Sc on a Ge(100) substrate was studied in ML-DFT-r2SCAN, where its interfacial energy per unit area (γ_int) equals -3.28 J/m².